Values estimated by a neural network for materials that may not exist (not simulated directly):

ZnAl2S4 in Pnma, (100) surface by ML-r2SCAN+rVV10 => surface energy σ 0.74 J m-2
MgH2 in I-42d, (101) surface by ML-DFT (r2SCAN) => surface energy σ 0.43 J m-2
cubic RbW2(NO2)F14 (110) in Pa-3 by ML-r2SCAN+rVV10 => surface energy σ 0.17 J m-2
tetragonal Cu4CdZnSi2S8 (101) in P-42m by ML-DFT (r2SCAN) => surface energy σ 0.53 J m-2